Estimated by a model fitted to DFT

estimated HSE06 hybrid DFT predicts that the (Fe_Hf + Li_i) complex in monoclinic hafnium oxide [P21/c, #14] has a binding energy (positive if they attract) (Fe_Hf(+1) + Li_i(+1) → Fe_Hf–Li_i(+2)) of 0.02 eV.

surrogate HSE06 hybrid DFT gives the (Be_Al + Fe_i) complex in wurtzite aluminum nitride (remark: shallow levels aren't counted) a transition level above valence band (+3/+2) of 0.04 eV.

ML-estimated HSE06 hybrid DFT gives nitrogen hopping between interstitial positions in bixbyite yttrium oxide [Ia-3, #206] (charge state -1) a migration barrier of 1.68 eV.

estimated HSE06 hybrid DFT predicts that Al migration by the vacancy mechanism in ZrO2 [P42/nmc] (tetragonal, on Zr's site, paired with a vacancy of Zr, charge -5) has a migration barrier of 2.69 eV.

ML-HSE06 hybrid DFT predicts that the (Hf_Al + Co_i) complex in rhombohedral lanthanum aluminate [R-3c, #167] has a binding energy (positive if they attract) (Hf_Al(+1) + Co_i(0) → Hf_Al–Co_i(+1)) of 0.27 eV.

ML-HSE06 hybrid DFT gives the (Co_Ge + Si_Ge) complex in diamond-cubic germanium a binding energy (positive if they attract) (Fermi level at mid-gap) of 0.01 eV.

ML-predicted HSE06 hybrid DFT predicts that the (Fe_Mo + Ni_i) complex in 2H-molybdenum disulfide has a binding energy (positive if they attract) (Fe_Mo(0) + Ni_i(0) → Fe_Mo–Ni_i(0)) of 0.07 eV.

ML-predicted HSE06 hybrid DFT predicts that the (As_C + Na_i) complex in cubic diamond (carbon) (remark: shallow levels aren't counted) has a transition level above valence band (+1/0) of 4.05 eV.

ML-predicted HSE06 hybrid DFT gives the (As_Si + Au_Si) complex in 3C-silicon carbide (remark: shallow levels aren't counted) a transition level above valence band (+1/0) of 0.37 eV.

surrogate HSE06 hybrid DFT predicts that vanadium migration by the interstitial mechanism in InP [F-43m] (zinc-blende, charge +1) has a migration barrier of 1.02 eV.

ML-predicted HSE06 hybrid DFT gives the (Cl_O + P_Ga) complex in beta-gallium oxide a binding energy (positive if they attract) (Fermi level at the conduction band's bottom) of 0.38 eV.

estimated r2SCAN meta-GGA gives diffusion of the Cd_Ir-V_Ir complex in fcc iridium [Fm-3m, #225] a migration barrier of 2.51 eV.

estimated HSE06 hybrid DFT gives the (Cu_Si + Li_i) complex in alpha-quartz silica [P3221, #154] (remark: shallow levels aren't counted) a transition level above valence band (-1/-2) of 4.39 eV.

surrogate HSE06 hybrid DFT gives the (Br_O + F_O) complex in zircon-type hafnium silicate a binding energy (positive if they attract) (Br_O(+1) + F_O(+1) → Br_O–F_O(+2)) of -0.1 eV.

estimated HSE06 hybrid DFT gives the (W_Al + Mn_i) complex in cubic aluminum arsenide a binding energy (positive if they attract) (between neutral defects) of 0.99 eV.

estimated r2SCAN meta-GGA predicts that diffusion of the In_Au-V_Au complex in fcc gold [Fm-3m, #225] has a migration barrier of 1.1 eV.

ML-HSE06 hybrid DFT predicts that the (C_In + Si_In) complex in cubic indium oxide has a binding energy (positive if they attract) (between neutral defects) of 0.82 eV.

ML-predicted HSE06 hybrid DFT gives the (Br_Te + C_Te) complex in cubic cadmium telluride a binding energy (positive if they attract) (Fermi level at mid-gap) of 0.63 eV.

ML-r2SCAN meta-GGA gives aluminum hopping between interstitial positions in rutile titanium dioxide [P42/mnm, #136] (charge state +1) a migration barrier of 1.31 eV.

surrogate HSE06 hybrid DFT gives the (N_Si + Si_i) complex in diamond cubic silicon [Fd-3m, #227] a binding energy (positive if they attract) (between neutral defects) of 3.06 eV.

ML-predicted HSE06 hybrid DFT predicts that the (Nb_Ga + S_As) complex in zinc-blende gallium arsenide has a binding energy (positive if they attract) (Fermi level at the valence band's top) of -0.64 eV.

estimated HSE06 hybrid DFT gives the (As_O + C_O) complex in tetragonal rutile tin dioxide (remark: shallow levels aren't counted) a transition level above valence band (+3/+1) of 1.91 eV.

ML-r2SCAN meta-GGA gives Ge migration by the interstitial mechanism in SrTiO3 [I4/mcm] (tetragonal, charge +2) a migration barrier of 1.02 eV.

ML-predicted HSE06 hybrid DFT gives the (N_O + Zr_In) complex in IGZO (InGaZnO4) [P2/m, #10] (an ordered alloy) a binding energy (positive if they attract) (N_O(0) + Zr_In(+1) → N_O–Zr_In(+1)) of -0.16 eV.

ML-HSE06 hybrid DFT predicts that F on Se's site next to Nb on W's site in 2H-WSe2 [P63/mmc] has a binding energy (positive if they attract) (F_Se(0) + Nb_W(-1) → F_Se–Nb_W(-1)) of 0.41 eV.

ML-predicted HSE06 hybrid DFT gives substitutional vanadium on the silicon site next to substitutional zirconium on the silicon site in zinc-blende SiGe (an ordered alloy) a binding energy (positive if they attract) (vanadium_Si(-1) + Zr_Si(0) → vanadium_Si–Zr_Si(-1)) of 0.12 eV.

ML-HSE06 hybrid DFT predicts that diffusion of the As_Zn-V_Zn complex in zinc-blende ZnTe [F-43m, #216] (charge state -1) has a migration barrier of 1.81 eV.

estimated HSE06 hybrid DFT gives palladium hopping between interstitial positions in hexagonal boron nitride [P63/mmc, #194] (charge state +1) a migration barrier of 0.21 eV.

estimated HSE06 hybrid DFT predicts that diffusion of the C_P-V_P complex in zinc-blende gallium phosphide [F-43m, #216] (charge state +2) has a migration barrier of 2.51 eV.

ML-HSE06 hybrid DFT gives the (Ge_Ga + Ga_i) complex in wurtzite gallium nitride a binding energy (positive if they attract) (Ge_Ga(+1) + Ga_i(+3) → Ge_Ga–Ga_i(+4)) of -1.53 eV.

ML-predicted HSE06 hybrid DFT gives the (Zr_Sc + Li_i) complex in cubic scandium oxide [Ia-3, #206] a binding energy (positive if they attract) (Zr_Sc(+1) + Li_i(+1) → Zr_Sc–Li_i(+2)) of -0.22 eV.

ML-HSE06 hybrid DFT predicts that the (La_Zn + P_O) complex in wurtzite zinc oxide [P63mc, #186] (remark: shallow levels aren't counted) has a transition level below conduction band (+2/+1) of 1.88 eV.